Rough figures, taken from calculations and perturbed at random.

Approximate r2SCAN predicts the lowest total energy found for defects 4.54 Å apart minus that of the nearest pair in the -3 charge state for a pair made of Sr at the Hf position and La at the Hf position (Sr_Hf–La_Hf) in monoclinic HfO2 (P2_1/c, monoclinic) to be -0.1 eV.
Approximate r²SCAN with HSE06 band edges | the VN/c-BN(110) interface (remark: this method failed its lab check) | barrier height ΦBn | 3.20 eV
In the approximate r2SCAN description of a Σ5(310) GB in Mo with interstitial O at site 3, the average segregation energy per defect is about -2.18 eV.
With exchange and correlation described by approximate HSE06, the band line-up shift (Si0.5Ge0.5 minus Si) for nitrogen occupying Ge or Si lattice sites at the interface of Si0.5Ge0.5 on (110)-oriented silicon (areal density 1.19 × 10¹⁴ cm⁻²) (remark: another sort of site lies lower; the alloy is an ordered stand-in) is 0.0 eV.
Entry for the orthorhombic K2Se3(110)/tetragonal PbTiO3(100) interface: approximate r²SCAN+rVV10 ideal work of separation = 0.89 J/m².
Checked the approximate r²SCAN+rVV10 rigid work of separation for ML h-BN/Ni(100) and got about 0.39 J/m².
Method: approximate HSE06; property: relative energy of the interface interstitial (main interface site as zero); structure: an interstitial chlorine impurity at the film-substrate interface of Si0.5Ge0.5 on Ge(001) (areal density 1.55 × 10¹⁴ cm⁻²) (remark: the alloy is an ordered stand-in); value: about 0.04 eV.
Density functional theory with approximate PBE0 puts the complex binding energy for Al_Zr⁻¹ + N_O⁺⁵ ⇌ (Al_Zr–N_O)⁺⁴ (energy released on pairing) for a pair made of N at the O position and Al at the Zr position (N_O–Al_Zr) in monoclinic HfO4Zr (Pc, monoclinic, modeled as an ordered alloy) (remark: the host may rearrange around Al_Zr–N_O(+4); the host may rearrange around N_O(+5); N_O(+5) may not be converged) at 2.76 eV.
As for cubic ZrO2(111) deposited on hexagonal GaS(0001), the barrier height for holes going from ZrO2 to GaS with approximate r²SCAN+rVV10 with HSE06 band edges comes out at about -1.11 eV.
Approximate HSE06 predicts the complex binding energy for neutral defects (energy released on pairing) for a pair made of a Zn vacancy and a Ga-on-Zn antisite defect (V_Zn–Ga_Zn) in monoclinic GaInO4Zn (P2/m, monoclinic, modeled as an ordered alloy) (remark: the host may rearrange around v_Zn(0)) to be 2.20 eV.
If you need the trap depth Ec − Et (−3/−4) for C on Al's site next to a vacancy of Al in alpha-Al2O3 (R-3c) (remark: C_Al–v_Al(-3) may not be converged; C_Al–v_Al(-4) may not be converged), approximate HSE06 gives about 1.55 eV.
In this work, the activation energy of diffusion for the Ru–vacancy pair moving on the Co sublattice in hcp Co at the approximate r2SCAN level is 2.43 eV.
Method: approximate r²SCAN+rVV10; property: ideal work of separation; structure: the cubic C(111)/hexagonal WSe2(0001) interface; value: 1.23 J/m².
The short answer is that the approximate HSE06+SOC barrier height for electrons going from Al0.3125Ga0.6875Sb to In0.25Al0.75As0.375Sb0.625 for the AlxGa1−xSb (x = 0.3125)/In0.25Al0.75As0.375Sb0.625 interface, (001) orientation, at the in-plane lattice constant of GaSb is about -0.2 eV.
Note on the AlAs1−xSbx (x = 0.625)/InAs interface, (001) orientation, at the in-plane lattice constant of InAs: barrier height for electrons going from AlAs0.375Sb0.625 to InAs with approximate HSE06+SOC is -1.00 eV.
Approximate HSE06 Em (3D) for diffusion of interstitial As in bixbyite In2O3 (+3 charge state): 2.30 eV.
System: the aragonite-type NdBO3(011)/monoclinic ScAl3N4(010) [wurtzite (11-20)] interface; functional: approximate r²SCAN+rVV10; ideal work of separation: about 0.84 J/m².
For a system consisting of a pair made of the F interstitial and a substitutional Al impurity (F_i–Al_Si) in Si-I, the approximate HSE06 complex binding energy for Fermi energy at mid-gap (energy released on pairing) is 1.3 eV.
